Q: What does ML-r2SCAN meta-GGA give for the (203) surface of La₂HfO₅ (Pnma)?
A: The ionization potential (IP) is 5.79 eV.

Q: What does ML-r2SCAN meta-GGA give for the (100) surface of Cr₄Ge₃ (C2/m)?
A: The r²SCAN ΔE_ads(H) is -0.36 eV.

Q: What does an ML model of a dielectric-dependent hybrid + SOC give for a β-AlGaO₃/β-Al₀.₇₅In₀.₂₅GaO₃ heterostructure on β-Al₀.₇₅Ga₁.₂₅O₃(010) (remark: this method failed a lab check)?
A: The CBM of β-Al₀.₇₅In₀.₂₅GaO₃ relative to β-AlGaO₃ is -0.65 eV.

Q: What does ML-DFT (PBEsol) give for Hf₆Ti₆Cr₁₁Fe₃Ir₂₄ (R3̄m)?
A: The resistivity ρ at 300 K is 91 μΩ-cm.

Q: What does ML-r2SCAN meta-GGA give for Y₈CrAs₈ (Pm) (remark: without LO-TO splitting)?
A: The ω_max(Γ) is 235 cm-1.

Task: estimate the ML-r2SCAN meta-GGA result for antimony trioxide (Sb₂O₃) (P2₁/c).
Answer: ε_elec from r2SCAN 4.66

Task: estimate the ML-r2SCAN+rVV10 result for neutral V_Ca in Ca₃AlP₃ (Cmce) (calcium chemical potential at its upper limit).
Answer: defect formation energy 4.93 eV

Q: What does ML-r2SCAN meta-GGA give for Ga2S3 (I41/amd) (at 300 K)?
A: The lattice thermal conductivity κ_pure of isotopically pure material is 2.65 W/m-K.